ML-r²SCAN predicts that the (113) facet of KP3O8 (Pmmn, no. 59) has an ionization potential of 7.70 eV.
ML-r²SCAN+rVV10 gives Cmcm BaPd(010) on Fm-3m ThP(100) (remark: this method failed a lab check) a work of separation of 0.83 J/m².
ML-r²SCAN gives TmIn3O6 (I41/acd) an energy of formation of -2.31 eV per atom.
ML-r²SCAN+rVV10 gives phosphorus oxynitride glass (PO1.383N0.745) (remark: a learned potential made the glass) a Young's modulus of 94 GPa.